Task: estimate the ML-r2SCAN with HSE06 band edges result for H-terminated diamond(110) covered by Zr3Cu4Si2 (remark: this method failed a lab check).
Answer: ΦBn 4.90 eV

Q: What does ML-r2SCAN with HSE06 band edges give for Ti5Sn3 on GaAs(110) (remark: this method failed a lab check)?
A: The ΦBn is 0.51 eV.